These calculated values have been blurred a little, so none is exact

formula & symmetry & case & functional & remark & result \\
\hline
monoclinic ZrO2 & - & C_O-Y_Zr pair & approximate HSE06 & - & E(-1/-3) − E_VBM 3.69 eV \\
Ge-I & - & Sb_Ge substitutional defect next to P occupying one Ge site & approximate HSE06 & - & +2/0 level relative to the VBM 0.24 eV \\
monoclinic HfO2 & - & Y substituting for Hf with one Y atom in place of a host Hf atom as its nearest neighbour & approximate HSE06 & - & ε(-1/-2) above the valence band maximum 0.57 eV \\
4H-SiC & - & B on Si's site next to O on C's site & approximate HSE06 & B_Si–O_C(-1) may not be converged; at or just beyond a band edge in HSE06 & transition level above valence band (0/-1) 3.53 eV \\
α-GaN & - & nearest-neighbour pair of a single O atom replacing N and the S_N substitutional defect & approximate HSE06 & - & equilibrium binding energy at the conduction band's bottom -0.02 eV \\
α-quartz SiO2 & - & Al on Si's site next to interstitial Li & approximate HSE06 & some electrons of Al_Si–Li_i(-2) may be the host's own & charge transition level (0/-2) below the conduction band minimum 0 eV \\
SiGe, ordered as zinc blende (the real alloy is random) & - & C on the Si sublattice and one F atom in an interstitial position side by side & approximate HSE06 & C_Si–F_i(+1) can rearrange into a lower defect; C_Si(0) can rearrange into a lower defect; F_i(+1) can rearrange into a lower defect; F_i can rearrange into a lower defect & complex binding energy for total charge +1 -0.04 eV \\
monoclinic Ga2O3 & - & S at a site normally held by O in the first coordination shell of a single Si atom replacing Ga & approximate HSE06 & - & binding energy (positive if they attract) (S_O(0) + Si_Ga(+1) → S_O–Si_Ga(+1)) -0.25 eV \\
hcp Co & - & Cu_Co–V_Co complex & approximate r2SCAN & - & kinetic barrier to long-range diffusion (in all three dimensions) 1.07 eV \\
Hf0.5Zr0.5O2 in hafnia's polar orthorhombic form, with Hf and Zr in alternate (001) planes & - & Ta on Hf's site next to interstitial H & approximate HSE06 & - & depth of the +2/0 level below the CBM 1.6 eV \\
InGaZnO4 & P2/m & nearest-neighbour configuration of the O monovacancy and an empty Zn lattice site, an ordered alloy & approximate HSE06 & - & charge transition level (+2/+1) below the conduction band minimum 3.13 eV \\
diamond & - & C monovacancy adjacent to Ge occupying one C site & approximate HSE06 & - & stabilization energy of the pair in Ge_C(0) + v_C(0) → Ge_C–v_C(0) 5.4 eV \\